Surrogate-model predictions

P4/mmm NbRu(111) on Fm-3m Co(111) was studied in ML-r²SCAN+rVV10, where its work of separation equals 4.36 J m⁻².

Within ML-r²SCAN+rVV10, As2Te3(201) with a WC(10-10) overlayer (remark: this method failed a lab check: work of separation) is found to have a work of separation of 0.73 J m⁻².

MoB(001) with a LiPd(0001) overlayer was studied in ML-r²SCAN+rVV10, where its work of separation equals 3.02 J m⁻².

Within ML-r²SCAN+rVV10, MoN(10-11) with a tetragonal MoO2(101) overlayer is found to have a work of separation of 2.79 J m⁻².